The numbers that follow are not calculations or measurements: all are machine-learned estimates of what the specified method would give. Some random noise has been added.

We report the ML-r2SCAN+rVV10 relaxed adhesion energy (work per area to split the interface, minimized over which surface keeps the impurity) for Ni (111) on fluorite-structured BaF₂ (111) with O at a dose of 6.1e14 cm^-2 between them (remark: this method failed a lab check: a work of adhesion's change between two substrates) as about 0.6 J/m^2.
Q: What is the ML-HSE06 binding energy (neutral pair from neutral constituents, energy released on pairing) for the (Bi(O)–Ruᵢ) defect complex in zircon (ZrSiO₄)? A: 3.6 eV.
The impurity-modified work of separation obtained with ML-r2SCAN for the Au (001)/bixbyite-structured Sc₂O₃ (110) interface with Cl at a coverage of 0.94 ML (remark: not checked against measurements) is 0.3 J/m^2.
What does ML-r2SCAN give for the best-site segregation energy of S on a host lattice site at the boundary between Si (001) and a film of ScAs (rock salt) (remark: an idealized interface)? about -1.8 eV.
